Surrogate-model predictions

According to ML-r²SCAN+rVV10, Bi(01-15) [R-3m] on PrH2(111) [Fm-3m] has a work of separation of 0.88 J/m². According to ML-r²SCAN+rVV10, P-3m1 SnS2(0001) on Fm-3m Mg2Si(110) has a work of separation of 0.91 J/m². At the ML-r²SCAN+rVV10 level, Im-3m Ta(111) on R-3m RbSmSe2(10-11) (remark: this method failed a lab check: work of separation) shows a work of separation of 1.31 J/m². At the ML-r²SCAN+rVV10 level, TaN(10-10) [P-62m] on YSi2(11-20) [P6/mmm] shows a work of separation of 2.82 J/m².